Estimates for ideal, clean interfaces

{"compound": "rhombohedral trinickel diselenide (01-12)/half-Heusler yttrium platinum antimonide (110) stack", "method": "ML-predicted r²SCAN+rVV10", "remark": "this method failed a lab check: work of separation", "work of separation per unit area [J m⁻²]": 1.25}